Neural-network predictions for known or invented materials:

ML-HSE06 + SOC predicts that the GaSb–Al₀.₈₇₅Ga₀.₁₂₅As₀.₀₆₂₅Sb₀.₉₃₇₅ heterointerface, strained to InAs (001) (remark: this method failed a lab check) has a conduction band offset of the second layer with respect to the first layer of 0.37 eV.
ML-HSE06 + SOC predicts that the InAs₁₋ₓPₓ (x = 0.8125)–GaAs heterointerface, strained to InP (001) (remark: this method failed a lab check) has a conduction band offset of the second layer with respect to the first layer of 0.00 eV.
ML-HSE06 + SOC predicts that the GaP–Al₀.₆₈₇₅Ga₀.₃₁₂₅As₀.₀₆₂₅P₀.₉₃₇₅ heterointerface, strained to AlAs₀.₄₃₇₅P₀.₅₆₂₅ (001) (remark: this method failed a lab check) has a conduction band offset of the second layer with respect to the first layer of -0.25 eV.
ML-HSE06 + SOC gives the HgₓMg₁₋ₓS (x = 0.0625)–Al₀.₀₆₂₅Ga₀.₉₃₇₅As₀.₆₈₇₅P₀.₃₁₂₅ heterointerface, strained to Si₀.₅Ge₀.₅ (001) (remark: this method failed a lab check) a conduction band offset of the second layer with respect to the first layer of 0.09 eV.